Machine-learning estimates for possibly hypothetical materials (not calculations)

ML-r²SCAN+U shifted to the HSE06 gap run on KY3(SeO4)2(OH)6 (C2) finished: theoretical maximum power conversion efficiency of a 0.5 μm thick solar cell from direct absorption = 0 %